Task: estimate the ML-r²SCAN+rVV10 with HSE06 band edges result for Cmcm CaAg(111) on P21/m Bi2In4S9(001) (remark: this method failed a lab check).
Answer: electron barrier 0.26 eV

Q: What does ML-r²SCAN give for tetragonal BiSr₂ScRu (P4/mmm)?
A: The plasma frequency is 2.85 eV.

Q: What does ML-r²SCAN+rVV10 give for Ni₃Ge(110) [Pm3̄m] on an AuBr(001) [P4₂/ncm] substrate (remark: this method failed a lab check)?
A: The work of separation is 1.26 J/m².

Q: What does ML-r²SCAN+rVV10 give for triclinic CuTeSe₃ (P1̄)?
A: The energy of formation is -0.01 eV/atom.

Task: estimate the ML-G0W0 with spin-orbit coupling result for rhombohedral Sn₉Te₈C₃Se₄ (R3m).
Answer: estimated band gap 0.43 eV

Task: estimate the ML-HSE result for RbGaSbH (P3m1).
Answer: estimated band gap 1.39 eV

Task: estimate the ML-r²SCAN with HSE06 band edges result for the Co_{Hf} defect in triclinic ordered Hf₀.₇₅Ti₀.₂₅O₂ (P1̄) (remark: further charges may be stable).
Answer: transition level above valence band (+1/0) 0.94 eV

Q: What does ML-r²SCAN give for monoclinic LaAg₅In₂ (P2₁/m)?
A: The plasma frequency is 4.03 eV.

Q: What does ML-r²SCAN, quasi-harmonic to first order give for Sr31Sm2MgO35 (P-1)?
A: The mean linear thermal expansion at 300 K by r2SCAN is 12.3 10⁻⁶/K.

Task: estimate the ML-r²SCAN result for LiCrS2 (P63mc).
Answer: hole mass 2.76 m_e

Task: estimate the ML-r²SCAN with hybrid band edges result for a-SmNbO₄/GaAs (remark: a learned potential made the glass; this method failed a lab check; 4f levels left out).
Answer: electron barrier 1.21 eV

Q: What does ML-r²SCAN give for Zr3NbCu2C2 (P3m1)?
A: The plasma frequency is 2.74 eV.

Task: estimate the ML-HSE06 + SOC result for CdS₀.₅₆₂₅Se₀.₃₁₂₅Te₀.₁₂₅/InₓGa₁₋ₓAs (x = 0.75), pseudomorphic on InP(001) (remark: this method failed a lab check).
Answer: hole barrier from the first layer into the second -0.79 eV

Task: estimate the ML-HSE06 + SOC result for InAs₁₋ₓPₓ (x = 0.625)/AlAs, pseudomorphic on GaAs(001) (remark: this method failed a lab check).
Answer: electron barrier from the first layer into the second 0.48 eV

Task: estimate the ML-r²SCAN result for Ti on In2AsP(110).
Answer: interface energy -1.58 J/m²

Task: estimate the ML-r²SCAN+D3 result for glassy Ge–Si–Se (32 at.% Ge, 23 at.% Si and 45 at.% Se) (remark: a learned potential made the glass).
Answer: estimated gap without tail states 1.50 eV